Surrogate-model predictions

When P2/c InNbO4(11-1) on R-3m SrZrN2(10-14) is calculated with surrogate r²SCAN+rVV10, the work of separation W<sub>sep</sub> is 1.9 J/m².
We ran surrogate r²SCAN+rVV10 on P63/mmc Zn(0001) on Pm-3m VRh3(100) and found that its work of separation W<sub>sep</sub> is 3.7 J/m².